Crystal; Space group; Method; Effective mass of electrons [mₑ]
rhombohedral CsPr(TeO3)2; R-3m, no. 166; ML-r2SCAN+rVV10; 1.61
rhombohedral NaZn4P3; R-3m, no. 166; ML-r²SCAN; 0.32
PtGa8O8; Fm-3m; ML-r²SCAN; 0.227
trigonal Na3Cr(PO4)2; P-3m1, no. 164; ML-r2SCAN+U; 6.4
orthorhombic Rb2SiP2; Ibam, no. 72; ML-r²SCAN; 0.93
BaEu(CO2)Cl2; Cm; ML-r²SCAN; 1.02
monoclinic CsHf4GeN7; P21/c, no. 14; ML-r²SCAN; 0.99
tetragonal AlO(NO3); I-4, no. 82; ML-r2SCAN+rVV10; 6.1
monoclinic NaN2O2; P21/c, no. 14; ML-r²SCAN; 10.8
SrGaOS; R-3m; ML-r²SCAN; 0.42
tetragonal Cs3YbLuBr6Cl3; P42/m, no. 84; ML-r2SCAN+rVV10; 26.7
triclinic C2H6BiN9OS; P-1, no. 2; ML-r2SCAN+rVV10; 2.9